Predictions of a model fitted to DFT (not calculations):

crystal  space group  system  theory  remark  result
PdMg2Si2  No. 127  -  ML-r2SCAN  -  plasma frequency 4.4 eV
AlTlGeS3  No. 11  Fe_Al defect  ML-r²SCAN with HSE06 band edges  further charges may be stable  donor level (0/+1) above E_v 0.0 eV
NiHf4CaN6  No. 11  -  ML-r2SCAN  -  predicted band gap 0.0 eV
Rb3AuO(110)/SnO2(100) interface, lattice match 2  -  -  ML-r²SCAN+rVV10  this method failed a lab check  interface separation energy 0.7 J/m²
In2Ba3O6  No. 139  paired Ba-on-In and In-on-Ba antisites, charge: 0  ML-r2SCAN  -  swap energy ΔE_swap for two nearby atoms 2.4 eV
CaZrO3/SrSn0.5Ti0.5O3, coherently strained to (001)-oriented PrScO3  -  -  an ML model of a dielectric-dependent hybrid+SOC  this method failed a lab check  CBM of SrSn0.5Ti0.5O3 relative to CaZrO3 -0.9 eV
Sr2Ag3InAl4  P-4m2  -  ML-r2SCAN  -  plasma frequency 5.3 eV
YFeGe2  Cmcm  (130) surface  ML-RPBE  -  *OH adsorption energy ΔE from RPBE -0.9 eV
SnCs2Br4Cl2  No. 12  -  ML-r²SCAN+rVV10  -  directionally averaged lattice thermal conductivity κ_l at room temperature for a monoisotopic composition (Peierls–Boltzmann equation, r2SCAN) 0.4 W m-1 K-1
H2PdO3  No. 71  (001) surface, from the bulk band edges  ML-r2SCAN  -  valence band maximum below the vacuum level 6.4 eV
Ti2AlN(0001)/BAs(110) Schottky contact  -  -  ML-r²SCAN+rVV10 with HSE06 band edges  this method failed a lab check  Φ_Bn 1.1 eV
amorphous Sb37Se63  -  -  ML-r²SCAN+rVV10  a learned potential made the glass  formation energy -0.2 eV atom⁻¹